Surrogate-model predictions

crystal & method & remark & ideal work of separation [J/m²] \\
\hline
FePt(001) (P4/mmm) grown on Co2FeAl(100) (Fm-3m) & ML-estimated r2SCAN+rVV10 & - & 5.89 \\
PtAs2(100) (Pa-3) grown on KF(100) (Fm-3m) & ML-estimated r2SCAN+rVV10 & - & 0.24 \\
Zr(0001) (P6_3/mmc) grown on NdScO3(100) (Pnma) & ML-estimated r2SCAN+rVV10 & this method failed a lab check: work of separation & 2.31 \\
Ga(010) bonded to HfSi(111) & ML-estimated r2SCAN+rVV10 & this method has passed no lab check, and failed one on pairs that react & 2.26 \\
B6As(01-12) (R-3m) grown on CaMg2Bi2(0001) (P-3m1) & ML-estimated r2SCAN+rVV10 & - & 1.19 \\
CsAgO(100) (I4/m) grown on AgCu2PS4(110) (Pmn2_1) & ML-estimated r2SCAN+rVV10 & - & 0.61 \\
NiB(010) (Cmcm) grown on Cu2O(110) (Pn-3m) & ML-estimated r2SCAN+rVV10 & this method failed a lab check: work of separation & 2.02 \\
PbTi3O7(001) (P2_1/m) grown on LiF(100) (Fm-3m) & ML-estimated r2SCAN+rVV10 & - & 0.57 \\
Fm-3m Co2MnSi(111) on P-3m1 Nd2O2Se(0001) & ML-estimated r2SCAN+rVV10 & this method failed a lab check: work of separation & 2.34 \\
HfC(100) (Fm-3m) grown on TaSb2(10-1) (C2/m) & ML-estimated r2SCAN+rVV10 & - & 0.87 \\
C2/c LuNbO4(010) on Immm K2PtS2(001) & ML-estimated r2SCAN+rVV10 & - & 0.38 \\
I4/mcm Ta2Ni(110) on R-3 NiTiO3(0001) & ML-estimated r2SCAN+rVV10 & this method failed a lab check: work of separation & 3.58 \\
SnSe2(0001) (P-3m1) grown on In2Si2O7(010) (C2/m) & ML-estimated r2SCAN+rVV10 & - & 0.47 \\
Ag2BaSnSe4(001) (I222) grown on BaTiF6(01-12) (R-3m) & ML-estimated r2SCAN+rVV10 & - & 0.54 \\
Ni(001) bonded to AlPO4(10−12) & ML-estimated r2SCAN+rVV10 & this method failed a lab check: a work of adhesion's change between two substrates & 1.11 \\
InTaO4(010) (P2/c) grown on HfO2(001) (P4_2/nmc) & ML-estimated r2SCAN+rVV10 & - & 2.68 \\
P-6m2 MoP(10-10) on Fddd RuGa2(010) & ML-estimated r2SCAN+rVV10 & this method failed a lab check: work of separation & 2.62 \\
PtTe(0001) (R-3m) grown on K2PtCl4(201) (P4/mmm) & ML-estimated r2SCAN+rVV10 & this method failed a lab check: work of separation & 0.2 \\
Pnma ZrGe(110) on P63/mmc PtSb(10-10) & ML-estimated r2SCAN+rVV10 & - & 1.93 \\
I4/m Nb5Se4(100) on Pnma SrCO3(101) & ML-estimated r2SCAN+rVV10 & this method failed a lab check: work of separation & 0.17 \\
SiO2(10-10) (P3_221) grown on ScAlN2(010) (Pmc2_1) [wurtzite (10-10)] & ML-estimated r2SCAN+rVV10 & - & 3.48 \\
Ti(0001) on TaB(111) (CrB structure) & ML-estimated r2SCAN+rVV10 & this method has passed no lab check, and failed one on pairs that react & 5.2 \\
PdHg(101) (P4/mmm) grown on Ta3Al2C(100) (P4_132) & ML-estimated r2SCAN+rVV10 & - & 2.96 \\
LaRhO3(110) (Pnma) grown on Li2O(111) (Fm-3m) & ML-estimated r2SCAN+rVV10 & - & 1.07 \\